Estimated by a model fitted to DFT

crystal; functional; remark; result
I4/mcm Nb5Ge3(110) on Fd-3m HfMo2(110); ML-r2SCAN+rVV10; -; work of separation per unit area 5.01 J m⁻²
NiSb(0001) (P63/mmc) grown on LaB6(111) (Pm-3m); ML-r2SCAN+rVV10; -; work of separation per unit area 2.64 J m⁻²
Ba(110)/W5Si3(101) interface; ML-r2SCAN+rVV10; this method has passed no lab check, and failed one on pairs that react; interface separation energy 2.11 J m⁻²
Fm-3m Pb(110) on P63/m Nb3S4(10-10); ML-r2SCAN+rVV10; -; work of separation per unit area 1.37 J m⁻²
TaNi2(001) (I4/mmm) grown on TaN(10-10) (P-62m); ML-r2SCAN+rVV10; -; work of separation per unit area 3.92 J m⁻²
CoSi2(111) (Fm-3m) grown on Ta6S(001) (C2/c); ML-r2SCAN+rVV10; -; work of separation per unit area 4.13 J m⁻²
KPrTe2(0001) (R-3m) grown on SmSI(0001) (R-3m); ML-r2SCAN+rVV10; -; work of separation per unit area 0.38 J m⁻²
RuAl(100) (Pm-3m) grown on BaF2(111) (Fm-3m); ML-r2SCAN+rVV10; this method failed a lab check: work of separation; work of separation per unit area 0.79 J m⁻²
VIr3(110) (Pm-3m) grown on C(0001) (P63/mmc); ML-r2SCAN+rVV10; -; work of separation per unit area 0.92 J m⁻²
Mo5Si3(110) (I4/mcm) grown on AcH2(110) (Fm-3m); ML-r2SCAN+rVV10; -; work of separation per unit area 1.61 J m⁻²
PdTe2(0001) (P-3m1) grown on Mg(0001) (P63/mmc); ML-r2SCAN+rVV10; -; work of separation per unit area 1.23 J m⁻²
Pb(111) (Fm-3m) grown on LaMg3(111) (Fm-3m); ML-r2SCAN+rVV10; -; work of separation per unit area 1.8 J m⁻²